# Neural-network predictions for known or invented materials (not first-principles results)

When Cu3Au (111) on a thortveitite-structured Y2Si2O7 (110) substrate is calculated with ML-r2SCAN+rVV10 (remark: this method failed a lab check), the W_sep is 0.8 J m-2.

When Ir (111) on a W-ended CuAl2-structured W2B (001) substrate is calculated with ML-r2SCAN+rVV10 (remark: this method failed a lab check), the W_sep is 6.4 J m-2.

When Ni(001) on LiCl(110) (rock salt structure) is calculated with ML-r2SCAN+rVV10 (remark: this method failed a lab check), the W_sep is 0.8 J m-2.

We ran ML-r2SCAN+rVV10 on Pb (001) on a γ-LiAlO2-structured LiAlO2 (100) substrate (remark: this method failed a lab check) and found that its W_sep is 0.3 J m-2.

When Cd (0001) on a β-YF3-structured YF3 (010) substrate is calculated with ML-r2SCAN+rVV10 (remark: this method failed a lab check), the W_sep is 0.3 J m-2.

We ran ML-r2SCAN+rVV10 on Hf(0001) on Ni2B(112) (CuAl2 structure) (remark: this method failed a lab check) and found that its W_sep is 4.8 J m-2.

When Mg (0001) on an olivine-structured BeAl2O4 (100) substrate is calculated with ML-r2SCAN+rVV10 (remark: this method failed a lab check), the W_sep is 1.4 J m-2.

We ran ML-r2SCAN+rVV10 on Cu3Au(111) on HfO2(100) (polar orthorhombic hafnia structure) (remark: this method failed a lab check) and found that its W_sep is 0.9 J m-2.

When W (110) on a C (110) (diamond type) substrate is calculated with ML-r2SCAN+rVV10 (remark: this method failed a lab check), the W_sep is 5.7 J m-2.

When Al (001) on a monoclinic tungsten trioxide-structured WO3 (−101) substrate is calculated with ML-r2SCAN+rVV10 (remark: this method failed a lab check), the W_sep is 1.3 J m-2.

When Pt3Sn (111) on a baryte-structured BaSO4 (100) substrate is calculated with ML-r2SCAN+rVV10 (remark: this method failed a lab check), the W_sep is 0.5 J m-2.

When RuAl (110) on a V-ended aluminium diboride-structured VB2 (0001) substrate is calculated with ML-r2SCAN+rVV10 (remark: this method failed a lab check), the W_sep is 5.3 J m-2.